Neural-network predictions for real and hypothetical materials (not first-principles results).

Task: estimate the ML-r²SCAN+rVV10 result for PbGe₃Se₄ (#83).
Answer: compression modulus 28.9 GPa

Task: estimate the ML-r2SCAN result for RbDyO₂ (#166).
Answer: enthalpy of formation -2.98 eV atom⁻¹

Q: What does ML-r²SCAN+rVV10 give for AgPdHg (Ama2)?
A: The enthalpy of formation is -0.12 eV atom⁻¹.

Task: estimate the ML-HSE06 result for amorphous Si55Sc30Al9Mn6 oxide (remark: a learned potential made the glass).
Answer: predicted gap with tail states 5.21 eV

Task: estimate the ML-r2SCAN result for crystalline TiLa on amorphous HfO2 (remark: a learned potential made the glass; this method failed a lab check).
Answer: effective metal work function 3.35 eV

Q: What does ML-r2SCAN give for YTi₂N₃ (#164)?
A: The enthalpy of formation is -1.84 eV atom⁻¹.

Q: What does ML-r²SCAN with hybrid band edges give for the a-Hf₀.₆La₀.₄O₁.₁N₀.₄₇/GaN insulator-semiconductor interface (remark: a learned potential made the glass; this method failed a lab check)?
A: The conduction-edge offset (Hf₀.₆La₀.₄O₁.₁N₀.₄₇ relative to GaN) is 1.26 eV.

Task: estimate the ML-r²SCAN+rVV10 result for C₂₀H₁₂MgAg₂O₄ (#15).
Answer: enthalpy of formation -0.20 eV atom⁻¹

Q: What does ML-r2SCAN give for the (100) surface of AcIn3Fe3Ge4 (P-1)?
A: The surface energy is 0.73 J/m^2.

Task: estimate the ML-r²SCAN+rVV10 with HSE06 band edges result for Al substituting for Sn (Al_Sn) in tin disulfide (#166) (in the growth that favours it most) (remark: further charges may be stable).
Answer: defect formation energy E^f for a mid-gap Fermi level 0.85 eV

Task: estimate the ML-r2SCAN result for MnAg₂Au (#139).
Answer: enthalpy of formation -0.11 eV atom⁻¹

Q: What does ML-r2SCAN give for the Ca–Sr antisite pair in SrCaPdO₃ (#12) (charge: 0)?
A: The energy cost of swapping two nearby atoms is 0.06 eV.

Task: estimate the ML-HSE06 result for Lu₅Al₃Cr₂Cu₈O₂₂ (#43).
Answer: predicted band gap 2.23 eV

Q: What does ML-r²SCAN with HSE06's shift give for non-crystalline Si₀.₇₃La₀.₁₆Zr₀.₁₁O₁.₉₂ (remark: a learned potential made the glass; this method failed a lab check)?
A: The predicted Tauc optical gap is 6.10 eV.

Q: What does ML-HSE06 give for the (120) surface of C14H10N6S4Zn (P21212) (from the bulk band edges)?
A: The E_vac − E_VBM is 6.33 eV.

Q: What does ML-HSE06 give for Na₂MgGeS₄ (#82)?
A: The ion-clamped dielectric constant is 3.78.

Task: estimate the ML-r2SCAN result for NbCoAu (Cmcm).
Answer: free-carrier plasma frequency 2.94 eV

Task: estimate the ML-r²SCAN+rVV10 result for Cs₉Ga₃Te₂S₇ (#140) (remark: without LO-TO splitting).
Answer: highest phonon wavenumber at q = 0 (without LO–TO splitting) 360 1/cm

Q: What does ML-RPBE give for a (112̄0)-oriented CaY₃Fe₄Cu₁₂ surface (#194)?
A: The E_ads(C) from RPBE is 2.03 eV.

Q: What does ML-r²SCAN+rVV10 with HSE06 band edges give for TiO₂(100) (P4₂/mnm) on Ba₂ZrO₄(110) (I4/mmm)?
A: The valence band step from Ba₂ZrO₄ to TiO₂ is -0.23 eV.

Task: estimate the ML-r²SCAN+rVV10 result for La₂HgBi (#123).
Answer: compression modulus 57 GPa

Q: What does ML-r²SCAN+rVV10 give for Sc₂Sn₂Ru (#139)?
A: The compression modulus is 93 GPa.

Task: estimate the ML-r²SCAN+rVV10 result for C18H18N4O10S2 (P-1).
Answer: compression modulus 17.4 GPa

Task: estimate the ML-PBEsol result for magnesium germanium nitride (#33).
Answer: enthalpy of formation -0.67 eV atom⁻¹